Learned estimates of DFT results for possibly hypothetical materials (not calculations):

Formula & Symmetry & System & Method & Remark & Result \\
\hline
Al3Sc(111) on RuO2(110) (rutile structure) & - & - & ML-r2SCAN+rVV10 & this method failed a lab check & ideal work of separation (W$_{sep}$) 3.75 J/m^2 \\
N$_{3}$Pa$_{2}$Sc & P$\bar{3}$m1, #164 & (10$\bar{1}$4)-oriented surface & an ML model of the study of adsorption in HSE06 (starting from r2SCAN+rVV10's structures) & - & HSE06-calculated oxygen adsorption energy ΔE_O -2.19 eV \\
a-Te$_{0.69}$Fe$_{0.22}$Ge$_{0.09}$ & - & - & ML-r2SCAN+rVV10 & a learned potential made the glass & tensile modulus 23.9 GPa \\
I$_{2}$O$_{5}$Pb$_{2}$ & Pna2$_{1}$, #33 & - & ML-r2SCAN & - & conduction-band effective mass 1.07 mₑ \\
HfSc2NiPt3Au4 & Pm & - & ML-r2SCAN & - & plasma energy ħω_p 3.59 eV \\
AgGaTh$_{2}$ & Fm$\bar{3}$m, #225 & (110)-oriented surface & ML-r2SCAN & - & workfunction 3.39 eV \\
CoHgLa$_{4}$ & F$\bar{4}$3m, #216 & - & ML-r2SCAN+rVV10 & - & K$_{0}$ 47.0 GPa \\
BaCuO$_{4}$Si & P6$_{3}$, #173 & (10$\bar{1}$0)-oriented surface & ML-r2SCAN & - & ionization potential (IP) 4.69 eV \\
C$_{8}$H$_{6}$Br$_{2}$Rh$_{2}$N$_{4}$ & P2$_{1}$/c, #14 & - & ML-r2SCAN+rVV10 & - & conduction-band effective mass 5.2 mₑ \\
monolayer ZrNCl on NbS2 & - & - & ML-r2SCAN+rVV10 with HSE06 band edges & this method failed a lab check & barrier height Φ$_{Bn}$ 1.65 eV \\
BaPtCd4Ge2 & R-3m & - & ML-r2SCAN & - & estimated bandgap 0.00 eV \\
zinc(II) sulfide & P6$_{3}$mc, #186 & point defect Li$_\text{Zn}$ & ML-r2SCAN with HSE06 band edges & further charges may be stable & charge-state transition level (0/-1) referenced to the VBM 0.28 eV \\
CdO$_{8}$SrZn$_{6}$ & C2, #5 & - & ML-r2SCAN & - & conduction-band effective mass 0.236 mₑ \\
amorphous Si57Fe25P13Zn5 oxide & - & - & ML-r2SCAN with HSE06's shift & a learned potential made the glass; this method failed a lab check & estimated Tauc band gap 4.74 eV \\
Mg$_{3}$Sb$_{10}$Si$_{5}$Zn$_{2}$ & I$\bar{4}$, #82 & (310)-oriented surface & ML-r2SCAN+rVV10 & - & surface energy 0.73 J/m^2 \\
C$_{10}$H$_{10}$CuN$_{6}$O$_{6}$ & P$\bar{1}$, #2 & - & ML-HSE06 & - & estimated bandgap 3.72 eV \\